ML-r2SCAN predicts that the (101) surface of Zn2TiO4 (space group Fd-3m) has a VBM depth below vacuum of 6.2 eV.
ML-r²SCAN+rVV10 predicts that Si4O7Te(001) surface (space group Cm) has a VBM depth below vacuum of 6.2 eV.
ML-r²SCAN+rVV10 predicts that Cs2SnSe2(0001) surface (space group R-3m) has a VBM depth below vacuum of 2.4 eV.
ML-r2SCAN gives BeRhAl2SiN5(101) surface (space group P21) a VBM depth below vacuum of 5.0 eV.
ML-r2SCAN gives CsRbBeF4(100) surface (space group P21/m) a VBM depth below vacuum of 6.8 eV.
ML-r2SCAN gives Li2TmLuCCl10(001) surface (space group Pnma) (remark: 4f levels left out) a VBM depth below vacuum of 7.8 eV.
ML-r2SCAN gives a (100) slab of TaO(BO3) (space group P-1) a VBM depth below vacuum of 7.8 eV.
ML-r2SCAN gives the (1-11) surface of CsNaZnGeP4 (space group P-1) a VBM depth below vacuum of 3.5 eV.